Values estimated by a neural network (not calculations)

Task: estimate the ML-r2SCAN result for a film of Pt3Cu on a-Al2O3 (remark: a learned potential made the glass; this method failed a lab check).
Answer: Φm,eff 5.16 eV

Q: What does an ML model of a learned potential give for amorphous Si85Al15 oxynitride with 20% N?
A: The dens. is 2.48 g/cm3.

Task: estimate the ML-r2SCAN result for Ti6Mn3Zn3N10 in R3m.
Answer: G-modulus 115 GPa

Task: estimate the ML-r2SCAN result for K2Mg(H2P2O7)2·2H2O in P-1.
Answer: ion-clamped dielectric constant 2.25

Task: estimate the ML-r2SCAN with HSE06 band edges result for a lithium atom occupying a calcium lattice site (Li_Ca) in CaSiO3 in C2/c, no. 15 (under the most favorable growth conditions for the defect) (remark: further charges may be stable).
Answer: defect formation energy at mid-gap 0.53 eV

Task: estimate the ML-r2SCAN result for the Ga2AsSb(001)–Rh2Si interface.
Answer: interfacial energy 0.80 J/m^2

Q: What does ML-r2SCAN give for C8H8N2O in P-1?
A: The static relative permittivity is 4.05.

Q: What does ML-HSE06 give for VTi15O24 in P1, no. 1?
A: The predicted band gap Eg is 1.24 eV.